La₁₈Ge₉C₄SeS₄₅ in Pna2₁, No. 33 | ML-r2SCAN+rVV10 | Young's modulus: 73 GPa
MnSnO4 in P-421m | ML-r2SCAN+U | Young's modulus: 277 GPa
TiTaW₂ intermetallic in F-43m, No. 216 | ML-r²SCAN | Young's modulus: 196 GPa
MnAlTe₈Pd in P2/m, No. 10 | ML-r2SCAN+rVV10 | Young's modulus: 47 GPa
NiAuAl2 in P4/mmm | ML-r²SCAN | Young's modulus: 126 GPa
molybdenum palladium oxide (MoPdO₂) in P6₃/mmc, No. 194 | ML-r2SCAN+U | Young's modulus: 171 GPa
gadolinium trihydroxide in P6₃/m, No. 176 | ML-r²SCAN | Young's modulus: 80 GPa
silver scandium oxide (Ag₃Sc₄O₈) in R-3m, No. 166 | ML-r²SCAN | Young's modulus: 85 GPa
potassium rhenium fluoride (K₂ReF₇) in C2/c, No. 15 | ML-r2SCAN+U | Young's modulus: 31 GPa
InAmNa₃Se₂S₄ in Fdd2, No. 43 | ML-r2SCAN+rVV10 | Young's modulus: 45 GPa
Y2Fe15Co2 in R-3m | ML-r²SCAN | Young's modulus: 175 GPa
MgMo₃Pt₄ intermetallic in I4/mmm, No. 139 | ML-r2SCAN+rVV10 | Young's modulus: 350 GPa